## interface of K$_{0.5}$Ag$_{0.5}$TaO$_{3}$ with BiAlO$_{3}$ on CaHfO$_{3}$(001)
an ML model of a dielectric-dependent hybrid + SOC results
remark: this method failed a lab check
CBM of the second layer relative to the first layer: -0.4 eV